Al8SbAs7 (F-43m), W on Sb's site by ML-DD-RSH-CAM (remark: further charges may be stable) → (1-/0) defect level above the top of the valence band 1.02 eV
Na2InAlS4 (I-4), S vacancy by ML-DD-RSH-CAM (remark: further charges may be stable) → (1-/0) defect level above the top of the valence band 4.25 eV
MoSrO4 (I41/a), N substitutional on O (NO) by ML-HSE06 (remark: further charges may be stable) → (1-/0) defect level above the top of the valence band 2.45 eV
Sr3Ge4P6 (P21/m), Li substitutional on Sr (LiSr) by ML-HSE06 (remark: further charges may be stable) → (1-/0) defect level above the top of the valence band 0.05 eV
Ti2La2O7 (C2/m), Mg substitutional on La (MgLa) by ML-r2SCAN with HSE06 band edges (remark: further charges may be stable) → (1-/0) defect level above the top of the valence band 1.17 eV
LiLa3GeS7 (P63), P substitutional on Ge (PGe) by ML-r2SCAN with HSE06 band edges (remark: further charges may be stable) → (1-/0) defect level above the top of the valence band 2.36 eV
GaAgTeSe (Cc), N substitutional on Te (NTe) by ML-HSE06 (remark: further charges may be stable) → (1-/0) defect level above the top of the valence band 0.02 eV
EuAg2SiS4 (I222), S vacancy by ML-DD-RSH-CAM (remark: further charges may be stable) → (1-/0) defect level above the top of the valence band 1.76 eV
Ag2ZrSe2O6F2 (Cmce), N substitutional on O (NO) by ML-HSE06 (remark: further charges may be stable) → (1-/0) defect level above the top of the valence band 1.20 eV
Y2O3 (P-3m1), Sr substitutional on Y (SrY) by ML-HSE06 (remark: further charges may be stable) → (1-/0) defect level above the top of the valence band 0.59 eV
NbLuO4 (P2/c), interstitial H (H_i) by ML-DD-RSH-CAM (remark: further charges may be stable) → (1-/0) defect level above the top of the valence band 5.06 eV
Ga4CdAs4Te (R3m), Co substitutional on Te (CoTe) by ML-HSE06 (remark: further charges may be stable) → (1-/0) defect level above the top of the valence band 0.36 eV